Surrogate-model predictions

According to surrogate r²SCAN+rVV10, Pm-3m TiIr3(110) on R-3m NaInS2(10-14) (remark: this method failed a lab check: work of separation) has a work of separation W_sep of 2.06 J m⁻². According to surrogate r²SCAN+rVV10, R3̄m B₆P (101̄1)/R3̄m RbSmSe₂ (101̄4) has a work of separation W_sep of 1.16 J m⁻². At the surrogate r²SCAN+rVV10 level, Pnma CaH₂ (011)/I4̄2m Zr₃GeO₈ (101) shows a work of separation W_sep of 1.86 J m⁻². According to surrogate r²SCAN+rVV10, P4/mmm TaRu (111)/I4/mmm WSi₂ (001) has a work of separation W_sep of 4.72 J m⁻². At the surrogate r²SCAN+rVV10 level, Fm3̄m RbH (110)/Pm3̄m BaSnO₃ (100) shows a work of separation W_sep of 1.77 J m⁻². At the surrogate r²SCAN+rVV10 level, P6₃/mmc Mg (0001)/Fm3̄m K₂SiF₆ (110) (remark: this method failed a lab check: work of separation) shows a work of separation W_sep of 0.24 J m⁻². According to surrogate r²SCAN+rVV10, F4̄3m ScNiBi (110)/Imma Zn₂SnO₄ (100) [spinel (110)] has a work of separation W_sep of 2.17 J m⁻². According to surrogate r²SCAN+rVV10, I4/mmm In (101)/P6₃/mmc Hf₂S (0001) has a work of separation W_sep of 3.03 J m⁻².